Source of all values: a machine-learned model estimating the named method's output, not calculations or measurements. Some random noise has been added.

If ML-HSE06 is used for the first-neighbour pair formed by Cr at an interstitial site and S substituting for Ge in germanium, the resulting association energy (energy released on pairing, with all species neutral) is 1.69 eV.
The predicted neutral-state binding energy for the nearest-neighbour pair of the Ni-on-Ge substitution and an extra N atom between lattice sites in germanium, using ML-HSE06, is 1.4 eV.
For reference, the ML-HSE06 pair binding energy (energy of the isolated neutral defects minus that of the neutral pair) for Cu on the Ge sublattice and the Cr_Ge substitutional defect on neighbouring sites in germanium is 0.70 eV.
Here the interstitial binding energy (relative to the existing neutral cluster and a distant neutral interstitial, positive if bound) for the Co_i defect bound to a complex of one vacancy and two Bi on adjoining lattice sites in germanium is given by ML-HSE06 as 2.0 eV.
[ML-HSE06] The defect binding energy (pair and separate parts all uncharged, positive means bound) for substitutional As on the Ge site and Co at a site normally held by Si side by side in SiGe, ordered as zinc blende (the real alloy is random) is 1.5 eV.
Density functional theory with ML-HSE06 puts the neutral-state binding energy for substitutional Be on the Si site paired with the vanadium interstitial at nearest-neighbour distance in Si (Fd-3m) at about 1.9 eV.
Note that the ML-HSE06 neutral-pair binding energy for a pair of adjacent defects in Ge (Fd-3m) comprising a substitutional Ti atom and the C_Ge substitutional defect is about 1.3 eV.
The short answer is that the ML-HSE06 pair binding energy (neutral charge states, negative if unbound) for the Cu-on-Si substitution and Mn substituting for Si side by side in SiGe (F-43m) is 0.6 eV.
Turning to the Zn_i defect added to the dopant-decorated vacancy B3V in germanium (remark: all defects neutral), the ML-HSE06 binding energy of the added interstitial amounts to 4.23 eV.
For one Na atom in place of a host Ge atom in the first coordination shell of the Li_i defect in SiGe (F-43m), the binding energy (neutral pair relative to its separate neutral parts, positive if bound) at the ML-HSE06 level of theory is 1.92 eV.
As for an interstitial C atom next to H occupying one Ge site in SiGe (F-43m), the binding energy (drop in energy from two distant neutral defects to one neutral pair) with ML-HSE06 comes out at 4.10 eV.
Applied to the nearest-neighbour pair of a substitutional Se atom and one Pt atom in an interstitial position in Si, ML-HSE06 gives the neutral-state binding energy as 0.9 eV.
For reference, the ML-HSE06 total binding energy (energy released on assembling the neutral cluster from isolated neutral defects) for the SnCV cluster in Si is about 1.52 eV.
